Surrogate-model predictions for known or invented materials (not first-principles results).

Formula; Space group; System; Functional; E_surf [J m⁻²]
Rh2S3; R-3; (10-11) surface; ML-r²SCAN; 0.86